Estimated by a model fitted to DFT

With ML-predicted r²SCAN+rVV10, we obtain for layered perovskite Ca3Ti2O7(100) with a C49 HfGe2(010) overlayer (remark: this method failed a lab check: work of separation) an interface separation energy of 2.35 J/m2.

Calculations on cubic ScAl3(100) with a rhombohedral PdCoO2(01-15) overlayer with ML-predicted r²SCAN+rVV10 yield an interface separation energy of 3.93 J/m2.